{"formula": "W (110) bonded to Ta-terminated ε-TaN-structured TaN (0001)", "xc": "ML-r2SCAN+rVV10", "remark": "this method failed a lab check", "ideal work of separation [J/m²]": 6.5}
{"formula": "RuSb₂ (110)/BaSnO₃ (110) junction", "xc": "ML-r2SCAN+rVV10 with HSE06 band edges", "valence band offset (RuSb₂ relative to BaSnO₃) [eV]": 2.4}
{"formula": "amorphous strontium silicon scandium yttrium oxide (Sr₀.₃₄Si₀.₃₁Sc₀.₂₇Y₀.₀₈O₁.₄₈₅)", "xc": "ML-r²SCAN", "remark": "a learned potential made the glass", "E_form [eV per atom]": -3.4}
{"formula": "Cs₂SeBr₄", "sg": "I4/mmm, #139", "xc": "ML-r2SCAN+rVV10", "hole effective mass mp* [mₑ]": 12}